According to ML-DFT-r2SCAN, cubic Co3RuC8 (Im-3m) has a rigidity modulus of 131 GPa.
At the ML-DFT-r2SCAN level, orthorhombic Y2ScAgGa3Ge2 (Amm2) shows a rigidity modulus of 40 GPa.
At the ML-DFT-r2SCAN level, rhombohedral TiGe3C4 (R3m) shows a rigidity modulus of 122 GPa.
According to ML-DFT-r2SCAN, tetragonal YMgGa6 (P4/mmm) has a rigidity modulus of 22 GPa.